* fcc Pt(110)/orthorhombic SrSi$_{6}$N$_{8}$(010) junction: ML-r2SCAN+rVV10 (remark: this method failed a lab check) ideal work of separation 2.71 J/m^2